At the ML-r2SCAN+rVV10 with HSE06 band edges level, Cd(0001) in contact with rock salt-type NaF(001) shows an n-SBH of 3.68 eV.
According to ML-r2SCAN+U, tetragonal BiV₂SbO₈ [I4̄] has a ΔHf of -1.97 eV atom⁻¹.